Predictions of a model fitted to DFT:

With ML-r2SCAN, we obtain for ThZr5Ni2 (Cm, #8) an elastic constant (C66) of 33.6 GPa.
With ML-r²SCAN+rVV10, we obtain for C10H14Br2PdN2O2 (P-1) an elastic constant (C66) of 6.7 GPa.
With ML-r²SCAN+rVV10, we obtain for Pm3Se2S2 (C2/m, #12) an elastic constant (C66) of 31.1 GPa.
Calculations on Ca2Au2Zn (C2/c) with ML-r2SCAN yield an elastic constant (C66) of 22.8 GPa.
With ML-r2SCAN, we obtain for Mg2Pd2Pb (C2/c, #15) an elastic constant (C66) of 29.3 GPa.
Calculations on HoLu7Ta8O32 (C2) with ML-r2SCAN yield an elastic constant (C66) of 76.1 GPa.
Calculations on Ti2Ta2C3 (C2/m, #12) with ML-r2SCAN yield an elastic constant (C66) of 174.1 GPa.
With ML-r2SCAN, we obtain for WNbCu2Ge4 (P4mm, #99) an elastic constant (C66) of 123.1 GPa.